Properties predicted by machine learning for possibly hypothetical materials (not first-principles results)

With ML-r2SCAN meta-GGA, we obtain for MgAs in No. 187 a plasma frequency of 4.0 eV.